{"formula": "BGa2N4", "sg": "C2/m", "case": "temperature: 300", "xc": "ML-r²SCAN", "isotopically pure average lattice thermal conductivity at 300 K (r2SCAN, BTE) [W m-1 K-1]": 19.3}
{"formula": "W4Ca7O19", "sg": "C2/m", "case": "temperature: 300 K", "xc": "ML-r2SCAN+U", "lattice thermal conductivity κ_l in the absence of isotopic disorder [W m-1 K-1]": 2.32}
{"formula": "Np2BiRb3O9", "sg": "P-3m1", "case": "temperature: 300 K", "xc": "ML-r²SCAN", "lattice thermal conductivity κ_l in the absence of isotopic disorder [W m-1 K-1]": 3.03}
{"formula": "WRu2O6", "sg": "P2/c", "xc": "ML-r²SCAN", "isotopically pure average lattice thermal conductivity at 300 K (r2SCAN, BTE) [W m-1 K-1]": 18.1}
{"formula": "PbRuCr3BeO8", "sg": "C2/m", "case": "temperature: 300 K", "xc": "ML-r2SCAN+U", "lattice thermal conductivity κ_l in the absence of isotopic disorder [W m-1 K-1]": 7.5}
{"formula": "CuGaZnHfSe4S2", "sg": "C2/m", "case": "temperature: 300", "xc": "ML-r2SCAN+rVV10", "isotopically pure average lattice thermal conductivity at 300 K (r2SCAN, BTE) [W m-1 K-1]": 3.6}
{"formula": "LiAg2SbSeS3", "sg": "Pc", "case": "at 300 K", "xc": "ML-r²SCAN", "lattice thermal conductivity κ_l in the absence of isotopic disorder [W m-1 K-1]": 0.48}
{"formula": "orthorhombic perovskite yttrium orthoscandate", "case": "temperature: 300 K", "xc": "ML-r²SCAN", "lattice thermal conductivity κ_l in the absence of isotopic disorder [W m-1 K-1]": 3.9}